These calculated values have been blurred a little, so none is exact

| Formula | Symmetry | Case | Functional | Result |
|---|---|---|---|---|
| YF3 | - | Ge interstitial with charge +4, orthorhombic | approximate r2SCAN | energy barrier for diffusion (excluding formation) (along [0 1 0]) 2.32 eV |
| Al2O3 | C2/m | diffusing Na interstitials with charge +1, θ-phase | approximate HSE06 | kinetic barrier to long-range diffusion (along [0 1 0]) 0.05 eV |
| Y2O3 | - | interstitial Cl atom in charge state -1, bixbyite | approximate r2SCAN | migration energy (in all three dimensions) 1.61 eV |
| HfO2 | - | +2 state of S(O) diffusing via V(O), monoclinic | approximate r2SCAN | diffusion barrier (within the (1 0 0) plane) 2.24 eV |